Estimates, from a fitted model

# ML-estimated zero-frequency dielectric constant
lanthanum copper tin sulfide (La2CuSnS6): 20
Cu0.03As1.94Te2.793Ni0.147 (C2/m): 130
Fe0.93S0.8Te0.2: 17
strontium bromate (Sr(BrO3)2): 6.9
gadolinium tantalum iridium oxide (GdTaIrO6): 19
CeSnNbO6: 25
YbTiVO6: 19
calcium niobium oxide (Ca4Nb2O9): 17